Ta(110)–rutile-structured SnO$_2$(110) interface | ML-r2SCAN+rVV10 with HSE06 band edges | electron barrier -0.5 eV
Al3Sc(111) on Sr-ended SrSnO3(010) (orthorhombic perovskite structure) | ML-r2SCAN+rVV10 with HSE06 band edges | electron barrier -0.1 eV
V(110) on SrF2(111) (fluorite structure) | ML-r2SCAN+rVV10 with HSE06 band edges | electron barrier 2.4 eV
Al$_3$Sc(111)–In$_2$O$_3$(110) (bixbyite type) interface | ML-r2SCAN+rVV10 with HSE06 band edges | electron barrier -0.5 eV
TiAl(101)–rutile-structured ZnF$_2$(110) interface | ML-r2SCAN+rVV10 with HSE06 band edges | electron barrier 1.2 eV
Al(111) on LaInO3(100) (orthorhombic perovskite structure) | ML-r2SCAN+rVV10 with HSE06 band edges | electron barrier 0.9 eV
NiAl(110) on LiTaO3(11−20) (lithium niobate structure) | ML-r2SCAN+rVV10 with HSE06 band edges | electron barrier 1.1 eV
Ni(001)–scheelite-structured PbWO$_4$(101) interface | ML-r2SCAN+rVV10 with HSE06 band edges | electron barrier 1.9 eV
La(111)–rock salt-structured BaO(001) interface | ML-r2SCAN+rVV10 with HSE06 band edges | electron barrier 0.0 eV
Ru(0001)–rutile-structured SnO$_2$(100) interface | ML-r2SCAN+rVV10 with HSE06 band edges | electron barrier 0.1 eV
Pd(001) on NaCl(110) (rock salt structure) | ML-r2SCAN+rVV10 with HSE06 band edges | electron barrier 2.9 eV
Sn(100)–Hf-terminated orthorhombic perovskite-structured SrHfO$_3$(010) interface | ML-r2SCAN+rVV10 with HSE06 band edges | electron barrier 2.3 eV
Ce(111) on CaWO4(001) (scheelite structure) | ML-r2SCAN+rVV10 with HSE06 band edges | electron barrier 0.9 eV
Ni(001)–fluorite-structured CeO$_2$(110) interface | ML-r2SCAN+rVV10 with HSE06 band edges | electron barrier 0.9 eV
Pt(001) on TiO2(001) (brookite structure) | ML-r2SCAN+rVV10 with HSE06 band edges | electron barrier 1.1 eV
Re(0001) on KCl(001) (rock salt structure) | ML-r2SCAN+rVV10 with HSE06 band edges | electron barrier 2.8 eV
Pt(111)–bixbyite-structured Sc$_2$O$_3$(110) interface | ML-r2SCAN+rVV10 with HSE06 band edges | electron barrier 3.1 eV
W(110)–rock salt-structured MgO(110) interface | ML-r2SCAN+rVV10 with HSE06 band edges | electron barrier 2.6 eV
Pb(001) on LiCl(001) (rock salt structure) | ML-r2SCAN+rVV10 with HSE06 band edges | electron barrier 3.7 eV
Ag(111)–trigonal boria-structured B$_2$O$_3$(01−11) interface | ML-r2SCAN+rVV10 with HSE06 band edges | electron barrier 3.0 eV
Cd(0001)–Al$_2$O$_3$(11−20) (corundum type) interface | ML-r2SCAN+rVV10 with HSE06 band edges | electron barrier 2.6 eV
Mo(110)–rock salt-structured NaF(110) interface | ML-r2SCAN+rVV10 with HSE06 band edges | electron barrier 2.5 eV
Cu(001) on BaSO4(001) (baryte structure) | ML-r2SCAN+rVV10 with HSE06 band edges | electron barrier 3.9 eV
Ba(110)–rock salt-structured BaO(110) interface | ML-r2SCAN+rVV10 with HSE06 band edges | electron barrier -0.2 eV
Ir(001) on LiYF4(112) (scheelite structure) | ML-r2SCAN+rVV10 with HSE06 band edges | electron barrier 4.9 eV
NiAl(110)–rutile-structured ZnF$_2$(110) interface | ML-r2SCAN+rVV10 with HSE06 band edges | electron barrier 1.2 eV
Zn(0001)–rutile-structured MgF$_2$(100) interface | ML-r2SCAN+rVV10 with HSE06 band edges | electron barrier 2.2 eV
Ag(001)–rock salt-structured LiCl(001) interface | ML-r2SCAN+rVV10 with HSE06 band edges | electron barrier 3.6 eV
Cd(0001)–ZrO2-terminated cubic perovskite-structured BaZrO$_3$(001) interface | ML-r2SCAN+rVV10 with HSE06 band edges | electron barrier 1.6 eV
Co(0001)–olivine-structured BeAl$_2$O$_4$(100) interface | ML-r2SCAN+rVV10 with HSE06 band edges | electron barrier 5.1 eV
La(111)–SiO$_2$(0001) (quartz type) interface | ML-r2SCAN+rVV10 with HSE06 band edges | electron barrier 1.1 eV
Al$_3$Sc(111)–rock salt-structured SrO(110) interface | ML-r2SCAN+rVV10 with HSE06 band edges | electron barrier 0.9 eV